Predictions of a model fitted to DFT (not first-principles results)

Task: estimate the ML-DD-r²SCANH with spin-orbit coupling result for BaW<sub>2</sub>O<sub>4</sub>(PO<sub>4</sub>)<sub>2</sub> [P2<sub>1</sub>/c].
Answer: estimated band gap 6.24 eV

Task: estimate the ML-r²SCAN, quasi-harmonic to first order result for Cu<sub>3</sub>P [I-43d].
Answer: mean linear thermal expansion at 300 K by r2SCAN 17.2 10⁻⁶/K

Q: What does ML-DFT-r2SCAN give for Y<sub>3</sub>Au<sub>4</sub>Si<sub>4</sub> [Immm]?
A: The shear modulus is 64 GPa.

Q: What does ML-DFT-HSE06 give for Ba on Cs's site in Cs2P2S6 [Immm] (remark: further charges may be stable)?
A: The transition level above valence band (0/-1) is 2.54 eV.

Q: What does an ML model of a dielectric-dependent hybrid + spin-orbit coupling give for the interface of PbGe<sub>0.75</sub>Hf<sub>0.25</sub>O<sub>3</sub> with NaSb<sub>0.75</sub>Ta<sub>0.25</sub>O<sub>3</sub>, (001) orientation, at the in-plane lattice constant of SrTiO<sub>3</sub> (remark: this method failed a lab check)?
A: The electron barrier from the first layer into the second is -0.23 eV.

Q: What does ML-DFT-r2SCAN give for CaCdSe2 [Pnma]?
A: The electron effective mass is 0.249 electron masses.

Q: What does ML-DFT-r2SCAN give for the (011) surface of Zr5InC2 [Immm]?
A: The work function is 3.56 eV.

Q: What does ML-DFT-r2SCAN give for NiRh<sub>8</sub>Cu<sub>2</sub> [C2/m]?
A: The plasma frequency is 3.63 eV.

Q: What does ML-DFT-r2SCAN give for Tb2Zn2Ti [P4/mbm]?
A: The phonon-limited resistivity at 300 K is 130 μΩ cm.

Task: estimate the ML-DFT-HSE06 result for NbInSi [Fdd2].
Answer: estimated band gap 0.00 eV

Task: estimate the ML-DFT-r2SCAN result for Sm<sub>3</sub>YSe<sub>2</sub>O<sub>4</sub> [P6<sub>3</sub>mc].
Answer: formation energy -3.36 eV per atom

Q: What does ML-r²SCAN+U and HSE06 give for AgYO<sub>2</sub> [R-3m]?
A: The electronic permittivity is 4.18.

Q: What does ML-DFT-r2SCAN give for amorphous TaSiON (19.6 at.% Ta, 13.6 at.% Si, 48.1 at.% O and 18.7 at.% N) (remark: a learned potential made the glass)?
A: The estimated gap with tail states is 2.51 eV.

Task: estimate the ML-r²SCAN, quasi-harmonic to first order result for YLuSi2C2 [P6mm].
Answer: mean linear thermal expansion at 300 K by r2SCAN 7.1 10⁻⁶/K

Q: What does ML-DFT-r2SCAN give for amorphous W-Mo-Ni (44 at.% Mo and 7 at.% Ni, balance W) (remark: a learned potential made the glass)?
A: The formation energy is 0.37 eV/atom.

Task: estimate the ML-DFT-r2SCAN result for CsRhCdH<sub>6</sub> [Cmmm].
Answer: formation energy -0.20 eV per atom